## amorphous Hf52Zr26La20Co2 oxide
ML-DFT-r2SCAN results
remark: a learned potential made the glass
static dielectric constant: 21.7